ML-r²SCAN+rVV10 predicts that Hf2YSnN in P4/mmm has a maximum plasma frequency of 3.58 eV.
ML-DFT-r2SCAN gives Sc5CuBi3 in P63/mcm, no. 193 a maximum plasma frequency of 3.27 eV.
ML-DFT-r2SCAN gives V2MgTlN in R-3m, no. 166 a maximum plasma frequency of 2.54 eV.
ML-DFT-r2SCAN gives Ag4Zn3Ga4 in Pmmm, no. 47 a maximum plasma frequency of 7.81 eV.
ML-DFT-r2SCAN gives YZr3Cu2Pd4 in P21/m, no. 11 a maximum plasma frequency of 3.03 eV.
ML-r²SCAN+rVV10 predicts that ordered LaTe0.8S0.2 in I4/mmm, no. 139 has a maximum plasma frequency of 4.19 eV.
ML-DFT-r2SCAN predicts that V2Ga3Cu12SnPt5 in P6/mmm, no. 191 has a maximum plasma frequency of 3.85 eV.
ML-DFT-r2SCAN gives AcGaSb in P21/m, no. 11 a maximum plasma frequency of 3.66 eV.
ML-DFT-r2SCAN predicts that La2Pt4AgAs3 in P-4m2, no. 115 has a maximum plasma frequency of 3.92 eV.
ML-DFT-r2SCAN predicts that Y2CoIrGe2 in Pmc21, no. 26 has a maximum plasma frequency of 2.09 eV.
ML-DFT-r2SCAN gives SrGa in Pnma, no. 62 a maximum plasma frequency of 3.40 eV.
ML-DFT-r2SCAN predicts that Ti3B4C in R-3m, no. 166 has a maximum plasma frequency of 3.81 eV.
ML-DFT-r2SCAN gives Sr3Ir2Ga2 in Pbcm, no. 57 a maximum plasma frequency of 2.22 eV.
ML-DFT-r2SCAN gives TiIrIn in C2/m a maximum plasma frequency of 4.12 eV.
ML-r²SCAN+U predicts that Cd2MnAlO6 in P21/c, no. 14 has a maximum plasma frequency of 1.64 eV.
ML-DFT-r2SCAN gives CaPt2Mg9 in I41/amd, no. 141 a maximum plasma frequency of 3.75 eV.
ML-DFT-r2SCAN predicts that Fe2Mg3 in P-3m1 has a maximum plasma frequency of 4.83 eV.
ML-DFT-r2SCAN gives Y4Mg9Al27Co8 in I-42m a maximum plasma frequency of 2.61 eV.
ML-DFT-r2SCAN predicts that MgZr3Ir8 in R3m, no. 160 has a maximum plasma frequency of 2.77 eV.
ML-DFT-r2SCAN predicts that ordered PrSn0.5Si0.5 in P21/c, no. 14 has a maximum plasma frequency of 3.33 eV.
ML-DFT-r2SCAN predicts that Ac16Sc8Al7GaC8 in P4/mmm has a maximum plasma frequency of 1.82 eV.
ML-DFT-r2SCAN predicts that V5Rh6Si in Immm has a maximum plasma frequency of 2.54 eV.
ML-DFT-r2SCAN gives Nb2CuGa3 in P63/mmc, no. 194 a maximum plasma frequency of 2.99 eV.
ML-DFT-r2SCAN gives Th2GaFeGe2Te3 in P-6m2, no. 187 a maximum plasma frequency of 1.94 eV.